Sr2CoMoO6 [Fm-3m] by ML-r²SCAN+U => valence-band hole effective mass 4 m_0
CaHfMg7Ti7N16 [R-3m], carriers: holes by ML-HSE06 with spin-orbit coupling where it matters, averaged at 300 K, over all directions => average hole effective mass (HSE06) 0.5 m_0
CaAcON [Pbcm] by ML-r2SCAN => valence-band hole effective mass 1.0 m_0
Cs3RbTe2Se6S2 [P-1] by ML-r²SCAN+rVV10 => valence-band hole effective mass 1.9 m_0
Rb3Ba5Na2I6Cl9 [P-1] by ML-r²SCAN+rVV10 => valence-band hole effective mass 5 m_0
PrTmS3 [P21/m] by ML-r2SCAN => valence-band hole effective mass 0.7 m_0
C5H7IO2 [P212121] by ML-r²SCAN+rVV10 => valence-band hole effective mass 6 m_0
HgBi2BrF13 [P-1] by ML-r²SCAN+rVV10 => valence-band hole effective mass 9 m_0
Cs3DyCd3Te8Pb2 [P63mc] by ML-r²SCAN+rVV10 => valence-band hole effective mass 0.7 m_0
BaPbSe2 [P4212] by ML-r²SCAN+rVV10 => valence-band hole effective mass 0.6 m_0
Sb38H32As2 [C2] by ML-r²SCAN+rVV10 => valence-band hole effective mass 0.9 m_0
Rb6Li3Ag3Sb4 [Cc] by ML-r²SCAN+rVV10 => valence-band hole effective mass 2.2 m_0